Within ML-r²SCAN with HSE06 band edges, Ga_K in Ga9KNa2P12Zn3 [P21, no. 4] (remark: further charges may be stable) is found to have a trap level E_t − E_v (0/+) of 0.46 eV.
Within ML-HSE06, S vacancy in Sc2OS2 [Immm] (remark: further charges may be stable) is found to have a trap level E_t − E_v (0/+) of 2.46 eV.
Within ML-r²SCAN+rVV10 with HSE06 band edges, Se on Zn's site in BeZnHg2Se4 [P21] (remark: further charges may be stable) is found to have a trap level E_t − E_v (0/+) of 0.44 eV.
H_i in Ag2CdGeSeTe3 [Cm, no. 8] was studied in ML-HSE06 (remark: further charges may be stable), where its trap level E_t − E_v (0/+) equals 0.62 eV.
Mo_Ta in anosovite-type N5Ta3 was studied in ML-r²SCAN with HSE06 band edges (remark: further charges may be stable), where its trap level E_t − E_v (0/+) equals 1.81 eV.
Interstitial O in PtMoO5 [C2] was studied in ML-r²SCAN with HSE06 band edges (remark: further charges may be stable), where its trap level E_t − E_v (0/+) equals 0.94 eV.
Within ML-HSE06, Al on Sn's site in SnB4O7 [Pmn21] (remark: further charges may be stable) is found to have a trap level E_t − E_v (0/+) of 3.00 eV.
Br_O in Ca2O4Pd [Pbam, no. 55] was studied in ML-HSE06 (remark: further charges may be stable), where its trap level E_t − E_v (0/+) equals 1.42 eV.
Br_Se in S3SeZn4 [Pmm2, no. 25] was studied in ML-HSE06 (remark: further charges may be stable), where its trap level E_t − E_v (0/+) equals 2.95 eV.
Within ML-HSE06, S_N in N8O6P6Sr3 [P-3, no. 147] (remark: further charges may be stable) is found to have a trap level E_t − E_v (0/+) of 3.88 eV.
Te vacancy in K2MgSiTeSe3 [Cm] was studied in ML-HSE06 (remark: further charges may be stable), where its trap level E_t − E_v (0/+) equals 0.86 eV.
Dy_Ba in Ba2O6SrTe [R-3, no. 148] was studied in ML-DD-RSH-CAM (remark: further charges may be stable; 4f levels left out), where its trap level E_t − E_v (0/+) equals 5.49 eV.